# Output of a DFT surrogate for known or invented materials (not simulated directly)

ML-DFT (r2SCAN) predicts that the (100) surface of Hg2Ta2O7 (Fd-3m) (from the bulk band edges) has an ionization energy of 6.63 eV.